Properties predicted by machine learning for possibly hypothetical materials

## InAsTe3 (R3m, rhombohedral)
ML-HSE06 results
high-frequency dielectric constant: 22.7